Surrogate-model predictions

{"compound": "polar orthorhombic HfO2", "system": "complex of substitutional Cu on the Hf sublattice and K on the Hf site", "method": "surrogate HSE06", "fixed-charge binding energy for Cu_Hf(-2) + K_Hf(-1) → Cu_Hf–K_Hf(-3) [eV]": 1.31}
{"compound": "3C-SiC", "space_group": "F-43m", "system": "Au_C-Ba_Si pair", "method": "estimated HSE06", "remark": "shallow levels aren't counted", "transition level above valence band (+2/+1) [eV]": 0.16}
{"compound": "diamond cubic Si", "space_group": "Fd-3m", "system": "substitutional Li on the Si site adjacent to an interstitial Si atom", "method": "ML-HSE06", "remark": "shallow levels aren't counted", "transition level below conduction band (+1/0) [eV]": 0.02}
{"compound": "wurtzite AlN", "space_group": "P63mc", "system": "single Li atom replacing Al and Mo at a site normally held by Al on neighbouring sites", "method": "ML-HSE06", "binding energy associated with Li_Al(-1) + Mo_Al(+2) → Li_Al–Mo_Al(+1) [eV]": 2.35}
{"compound": "sapphire (Al2O3)", "system": "Ge on Al's site next to S on O's site", "method": "ML-estimated HSE06", "neutral complex dissociation energy [eV]": 0.73}
{"compound": "monoclinic ZrO2", "system": "Mg_Zr-Zn_Zr complex", "method": "surrogate HSE06", "remark": "shallow levels aren't counted", "transition level above valence band (-1/-2) [eV]": 1.46}
{"compound": "Ge", "space_group": "Fd-3m", "system": "migration of interstitial Ti, diamond-cubic, charge 0", "method": "ML-predicted HSE06", "migration barrier [eV]": 1.21}
{"compound": "wurtzite GaN", "space_group": "P63mc", "system": "Al_Ga-W_Ga pair", "method": "ML-estimated HSE06", "binding energy for E_F pinned at the conduction band's bottom [eV]": -0.01}
{"compound": "GaAs", "space_group": "F-43m", "system": "P on Ga moving with a neighbouring V_Ga in charge state -1, zinc-blende", "method": "ML-predicted r2SCAN", "migration barrier [eV]": 2.71}
{"compound": "hexagonal La2O3", "system": "Zn_La-O_i complex", "method": "ML-estimated HSE06", "remark": "shallow levels aren't counted", "ε(+2/+1) measured down from the conduction band edge [eV]": 4.6}
{"compound": "ZnTe", "system": "-1 state of F_Te bound to a nearest-neighbour Te vacancy, zinc-blende", "method": "ML-predicted HSE06", "energy barrier for diffusion (excluding formation) [eV]": 2.1}